ordered Si₀.₂₅Sn₀.₂₅Ge₀.₅ (P2) / ML-DFT-r2SCAN / max. piezo charge constant d (shear mode) 1.86 pC/N
Al₅P₃S₃ (Pmm2) / ML-DFT-r2SCAN / max. piezo charge constant d (shear mode) 6.1 pC/N
AgGaP₂Se₆ (R3) / ML-r²SCAN+rVV10 and r²SCAN / max. piezo charge constant d (shear mode) 9.3 pC/N
Ca₃Sr₃As₄P₂ (P6̄2m) / ML-r²SCAN+rVV10 and r²SCAN / max. piezo charge constant d (shear mode) 2.81 pC/N